Surrogate-model predictions

We ran estimated HSE06 on W substituting for Zr as a nearest neighbour of the Te_O substitutional defect in monoclinic ZrO2 in P21/c and found that its binding energy associated with Te_O(+2) + W_Zr(+2) → Te_O–W_Zr(+4) is -0.27 eV.
We ran surrogate HSE06 on a V_Al vacancy next to a Cu interstitial in zinc-blende AlAs and found that its binding energy (positive if they attract) (v_Al(-2) + Cu_i(+1) → v_Al–Cu_i(-1)) is 1.64 eV.
We ran surrogate HSE06 on a complex of substitutional Ga on the Hf sublattice and an extra, interstitial F atom in Hf0.5Zr0.5O2 in hafnia's polar orthorhombic form, with Hf and Zr in alternate (001) planes and found that its binding energy of the pair in charge state 0 is 1.23 eV.
When a N_i interstitial beside In in place of one Si atom in silicon is calculated with ML-HSE06, the binding energy with pair and constituents neutral is 1.45 eV.
We ran ML-predicted HSE06 on lutetium on the aluminum site paired with substitutional silicon on the aluminum sublattice in α-Al2O3 and found that its binding energy (positive if they attract) (Lu_Al(0) + Si_Al(-1) → Lu_Al–Si_Al(-1)) is 0.92 eV.
When Ta substituting for Al next to the Ga_Al substitutional defect in wurtzite AlN is calculated with ML-HSE06 (remark: shallow levels aren't counted), the thermodynamic +1/0 level above the valence band is 4.34 eV.
When Ga on interstitial sites in charge state +1 in TiO2 (anatase) is calculated with ML-HSE06, the diffusion barrier is 0.91 eV.
We ran ML-predicted HSE06 on a single I atom replacing S directly beside Zn substituting for Mo in bulk 2H-MoS2 and found that its binding energy (positive if they attract) (I_S(+1) + Zn_Mo(-1) → I_S–Zn_Mo(0)) is 0.94 eV.
We ran ML-predicted HSE06 on a vacant Zn site adjacent to Li at an interstitial site in wurtzite ZnO (remark: shallow levels aren't counted) and found that its ε(+1/0) − E_V is 0.08 eV.
We ran ML-predicted HSE06 on the Ca_Ga-F_i pair in beta-Ga2O3 in C2/m and found that its energy released by the reaction Ca_Ga(-1) + F_i(0) → Ca_Ga–F_i(-1) is 0.67 eV.
We ran ML-HSE06 on the first-neighbour pair formed by substitutional C on the Ga site and F at an interstitial site in wurtzite GaN in P63mc (remark: shallow levels aren't counted) and found that its transition level for +1/0 relative to the VBM is 0.93 eV.
We ran ML-estimated HSE06 on the nearest-neighbour configuration of the Nb_Si substitutional defect and the Na_Si substitutional defect in α-quartz SiO2 and found that its equilibrium binding energy at the valence band's top is 0.18 eV.